Estimated by a model fitted to DFT

Compound & Symmetry & Case & Functional & Remark & Result \\
\hline
Ge & - & W_{Ge}–Be_{i} & ML-estimated HSE & - & binding energy of the complex for (W_{Ge}-Be_{i}) (q = 0) formed from W_{Ge} (q = 0) + Be_{i} (q = 0) (energy released on pairing) 0.89 eV \\
zinc-blende Si0.5Ge0.5 & - & Ag_{Si}–Na_{Si}, alloy in an ordered configuration & estimated HSE & - & binding energy of the complex for (Ag_{Si}-Na_{Si}) (q = -1) formed from Ag_{Si} (q = 0) + Na_{Si} (q = -1) (energy released on pairing) 0.55 eV \\
α-Al2O3 & R-3c & vacancy of Al next to interstitial Cr & surrogate HSE & - & binding energy of the complex for neutral defects (energy released on pairing) 10.16 eV \\
rutile SnO2 & P42/mnm & Li on Sn's site next to interstitial Mn & ML-predicted HSE & - & binding energy of the complex for (Li_{Sn}-Mn_{i}) (q = -1) formed from Li_{Sn} (q = -3) + Mn_{i} (q = +2) (energy released on pairing) 4.04 eV \\
cubic Cu2O & Pn-3m & diffusion of interstitial rhenium, cuprite, charge state +2 & ML-estimated HSE & - & migration barrier 1.21 eV \\
sinoite (Si2N2O) & - & Mo_{Si}–N_{O} & ML-HSE & shallow levels aren't counted & trap level E_t − E_v (+1/0) 2.47 eV \\
ferroelectric orthorhombic HfO2 & - & Mg_{Hf}–Nb_{Hf} & ML-HSE & - & binding energy of the complex for (Mg_{Hf}-Nb_{Hf}) (q = -2) formed from Mg_{Hf} (q = -2) + Nb_{Hf} (q = 0) (energy released on pairing) 0.14 eV \\
monoclinic ZnGaInO4 & P2/m & Co_{i}–H_{i}, alloy in an ordered configuration & surrogate HSE & - & binding energy of the complex for neutral defects (energy released on pairing) -0.13 eV \\